Estimates for ideal, clean interfaces

I4/mcm Zr2Ni(101) on Pm-3n Nb3Sn(100)
functional: ML-predicted r2SCAN+rVV10
work of separation W_sep: 3.8 J m-2

P4132 Nb3Al2C(100)/Pbcn W2C(111) stack
functional: ML-predicted r2SCAN+rVV10
work of separation W_sep: 5.25 J m-2

P-3m1 PdTe2(0001) on P63/mmc Ta2AlC(0001)
functional: ML-predicted r2SCAN+rVV10
work of separation W_sep: 2.78 J m-2

R-3m RbSmSe2(10-11) on P-3m1 SrMg2Bi2(0001)
functional: ML-predicted r2SCAN+rVV10
work of separation W_sep: 0.49 J m-2